{"compound": "pyrite-type SiN₂", "system": "O_N", "method": "ML-r2SCAN with HSE06 band edges", "remark": "further charges may be stable", "E(1+/0) - E_VBM [eV]": 1.73}